Estimates, from a fitted model

compound | ML-estimated fundamental gap [eV]
K2Te0.25Se0.75Br6: 2.04
Li$_{2}$ZnCdO$_{3}$: 3.19
Ca$_{0.8}$Cd$_{0.2}$TiS$_{3}$: 1.07
NaZn$_{2}$AlSe$_{4}$: 3.07
HfSSe: 1.51
Cr$_{0.98}$In$_{0.02}$AgSe$_{2}$: 0.54
PdSe$_{0.25}$S$_{0.75}$: 0.80
TeAuBr7: 1.92
ZrP$_{0.4}$As$_{0.6}$Br: 1.01
Zn$_{0.96}$Cu$_{0.04}$O: 3.18
MgGeAs2: 1.49
TlCuPS$_{3}$: 2.17
SrCu$_{2}$BiO$_{7}$: 1.42
Hf$_{0.7}$W$_{0.3}$S$_{2}$: 0.99
GeS$_{0.24}$O$_{0.76}$: 2.04
Sr$_{0.8}$Ca$_{0.2}$SiO$_{3}$: 7.01